| Formula | Method | Remark | Work of separation [J/m²] |
|---|---|---|---|
| Pm-3m PrHg(110) on P6/mmm SrAg5(0001) | ML-r2SCAN+rVV10 | this method failed a lab check | 1.92 |
| P63/mmc SrCuAs(0001) on P-3m1 SnS2(0001) | ML-r2SCAN+rVV10 | this method failed a lab check | 1.33 |
| R3m MoS2(0001) on a Fm-3m PbSe(110) substrate | ML-r2SCAN+rVV10 | this method failed a lab check | 0.30 |
| P4/mbm Mo3B2(201) on an I-42m Zr3GeO8(001) substrate | ML-r2SCAN+rVV10 | this method failed a lab check | 1.89 |
| P63/mmc C(0001) on Fm-3m LiBr(100) | ML-r2SCAN+rVV10 | this method failed a lab check | 0.26 |
| R-3m Pt3Te4(0001) on an I41/a SrWO4(001) substrate | ML-r2SCAN+rVV10 | this method failed a lab check | 0.34 |
| Fm-3m Co2FeAl(110) on a R-3m SmSI(0001) substrate | ML-r2SCAN+rVV10 | this method failed a lab check | 0.31 |
| P21/m ZrTe3(001) on a Pnma SrY2O4(001) substrate | ML-r2SCAN+rVV10 | this method failed a lab check | 0.44 |
| P-4m2 Si3Ge(110) [diamond structure (100)] on a Pm-3m Sc3InN(100) substrate | ML-r2SCAN+rVV10 | this method failed a lab check | 2.58 |
| F-43m BP(110) on a Pmmn Cu3Al(100) substrate | ML-r2SCAN+rVV10 | this method failed a lab check | 2.33 |
| Cmc21 Rb2Se3(010) on a Cmcm HfSi2(021) substrate | ML-r2SCAN+rVV10 | this method failed a lab check | 0.84 |
| Fm-3m HfN(100) on a Pm-3m TaIr3(100) substrate | ML-r2SCAN+rVV10 | this method failed a lab check | 4.15 |